Compound	Symmetry	Case	Functional	Remark	(-/0) level relative to the valence band maximum [eV]
CaMg<sub>23</sub>Zn<sub>8</sub>S<sub>32</sub>	P-42m	I incorporated on the S sublattice	ML-r²SCAN with HSE06 band edges	further charges may be stable	3.91